Properties predicted by machine learning

Calculations on amorphous 79.5SiO₂·11.4Al₂O₃·9Y₂O₃ with ML-HSE06 hybrid DFT (remark: a learned potential made the glass) yield an estimated gap with tail states of 5.9 eV. With ML-HSE06 hybrid DFT, we obtain for amorphous 91SiO₂·4TiO₂·5MgO (remark: a learned potential made the glass) an estimated gap with tail states of 5.0 eV. Calculations on amorphous Si5Sb5Se90 with ML-r2SCAN+D3 (remark: a learned potential made the glass) yield an estimated gap without tail states of 1.6 eV. Calculations on amorphous Ge₂₆Si₄Se₁₀S₆₀ with ML-r2SCAN+D3 (remark: a learned potential made the glass) yield an estimated gap without tail states of 2.3 eV. Calculations on amorphous Sb₂₄Se₅₄S₂₂ with ML-r2SCAN+D3 (remark: a learned potential made the glass) yield an estimated gap without tail states of 1.1 eV. With ML-HSE06 hybrid DFT, we obtain for amorphous Ge₃₈Sb₅Se₅₇ (remark: a learned potential made the glass) an estimated gap without tail states of 2.0 eV. Calculations on amorphous Si15Ge5Se70Te10 with ML-HSE06 hybrid DFT (remark: a learned potential made the glass) yield an estimated gap without tail states of 2.2 eV. With ML-r2SCAN+D3, we obtain for amorphous Ga₂₉As₂₇S₄₄ (remark: a learned potential made the glass) an estimated gap without tail states of 1.9 eV. With ML-HSE06 hybrid DFT, we obtain for amorphous 51.2Al₂O₃·40SiO₂·8.8Sc₂O₃ (remark: a learned potential made the glass) an estimated gap with tail states of 5.5 eV. Calculations on amorphous Ge₅As₁₉S₇₆ with ML-r2SCAN+D3 (remark: a learned potential made the glass) yield an estimated gap without tail states of 2.3 eV. Calculations on amorphous 56Al₂O₃·16.4La₂O₃·27.6SiO₂ with ML-HSE06 hybrid DFT (remark: a learned potential made the glass) yield an estimated gap with tail states of 5.4 eV. Calculations on amorphous Si₀.₆₆Ti₀.₃₄ON₀.₆₆₇ with ML-r2SCAN meta-GGA (remark: a learned potential made the glass) yield an estimated gap with tail states of 1.9 eV. With ML-r2SCAN+D3, we obtain for amorphous Si28Se53Te19 (remark: a learned potential made the glass) an estimated gap without tail states of 1.9 eV. With ML-r2SCAN meta-GGA, we obtain for amorphous As59Y35Ti6 oxynitride with 33% N (remark: a learned potential made the glass) an estimated gap with tail states of 2.5 eV. With ML-HSE06 hybrid DFT, we obtain for amorphous Si₀.₇₂Ti₀.₁₇Y₀.₁₁O₁.₁₆₂N₀.₅₂₂ (remark: a learned potential made the glass) an estimated gap with tail states of 3.3 eV. With ML-r2SCAN meta-GGA, we obtain for amorphous Si₀.₅₆Mg₀.₃₇Ta₀.₀₇O₁.₁₁N₀.₃₇ (remark: a learned potential made the glass) an estimated gap with tail states of 3.3 eV. With ML-HSE06 hybrid DFT, we obtain for amorphous Si₀.₅₃Ta₀.₄₁Y₀.₀₆O₁.₉₈₅N₀.₁₂₇ (remark: a learned potential made the glass) an estimated gap with tail states of 4.4 eV. Calculations on amorphous Ge₃₂Te₃₄S₃₄ with ML-HSE06 hybrid DFT (remark: a learned potential made the glass) yield an estimated gap without tail states of 1.7 eV. Calculations on amorphous Si₀.₄₂La₀.₃₅Al₀.₂₃O₁.₄₂N₀.₁₉₄ with ML-HSE06 hybrid DFT (remark: a learned potential made the glass) yield an estimated gap with tail states of 4.7 eV. Calculations on amorphous Al47La27Si26 oxide with ML-r2SCAN meta-GGA (remark: a learned potential made the glass) yield an estimated gap with tail states of 4.3 eV. With ML-HSE06 hybrid DFT, we obtain for amorphous 71.3GeO₂·14.9Y₂O₃·13.8MgO (remark: a learned potential made the glass) an estimated gap with tail states of 4.8 eV. Calculations on amorphous Si₀.₆₂Ta₀.₃Y₀.₀₈O₁.₉₂₆N₀.₁₂₃ with ML-r2SCAN meta-GGA (remark: a learned potential made the glass) yield an estimated gap with tail states of 3.4 eV. Calculations on amorphous Ge₁₁As₁₆Se₇₃ with ML-r2SCAN+D3 (remark: a learned potential made the glass) yield an estimated gap without tail states of 1.7 eV. With ML-r2SCAN meta-GGA, we obtain for amorphous 31.3Ta₂O₅·47.3SiO₂·21.4Al₂O₃ (remark: a learned potential made the glass) an estimated gap with tail states of 3.7 eV.